Surrogate-model predictions for real and hypothetical materials (not simulated directly):

| Crystal | Theory | Remark | Formation energy per atom (E_form) [eV per atom] |
|---|---|---|---|
| non-crystalline As₀.₅₆Se₀.₂₄Bi₀.₂ | ML-r²SCAN+rVV10 | a learned potential made the glass | -0.03 |
| amorphous Ge69Y21Au6Bi4 oxide | ML-r²SCAN+rVV10 | a learned potential made the glass | -2.11 |
| amorphous Sc33La29Al27As11 oxide | ML-r²SCAN+rVV10 | a learned potential made the glass | -3.41 |
| amorphous Se51Al38Zn11 oxide | ML-r²SCAN+rVV10 | a learned potential made the glass | -1.87 |
| a-Co₀.₇₂B₀.₂₁In₀.₀₇ | ML-r2SCAN | a learned potential made the glass | 0.07 |
| non-crystalline Hf₀.₃₉La₀.₃₈Zr₀.₂₃O₁.₈₁ | ML-r²SCAN+rVV10 | a learned potential made the glass | -3.75 |
| non-crystalline Se₀.₄₈S₀.₂₇As₀.₂₁Ge₀.₀₄ | ML-r²SCAN+rVV10 | a learned potential made the glass | -0.01 |
| non-crystalline Se₀.₆₇La₀.₂₇Ge₀.₀₆ | ML-r²SCAN+rVV10 | a learned potential made the glass | -1.26 |
| non-crystalline Se₀.₆₇Sn₀.₂₅Ge₀.₀₈ | ML-r²SCAN+rVV10 | a learned potential made the glass | -0.24 |
| amorphous Zr88Hf12 oxynitride with 13% N | ML-r²SCAN+rVV10 | a learned potential made the glass | -3.38 |
| non-crystalline B₀.₅₄Hf₀.₃Ti₀.₁₆O₁.₇₃ | ML-r²SCAN+rVV10 | a learned potential made the glass | -3.05 |
| non-crystalline In₀.₄₁Te₀.₃₄Se₀.₂₅ | ML-r²SCAN+rVV10 | a learned potential made the glass | -0.39 |
| non-crystalline C₀.₆₇B₀.₁₉Fe₀.₁H₀.₀₄ (mass density 3.094 g cm⁻³) | ML-r²SCAN+rVV10 | a learned potential made the glass | 0.53 |
| non-crystalline B₀.₆₁H₀.₂₆Si₀.₀₈Zr₀.₀₅ (mass density 1.583 g cm⁻³) | ML-r²SCAN+rVV10 | a learned potential made the glass | 0.03 |
| non-crystalline S₀.₄₇Si₀.₃₆Te₀.₁₇ | ML-r²SCAN+rVV10 | a learned potential made the glass | -0.45 |
| amorphous Zr65Co20Ge15 oxide | ML-r²SCAN+rVV10 | a learned potential made the glass | -3.11 |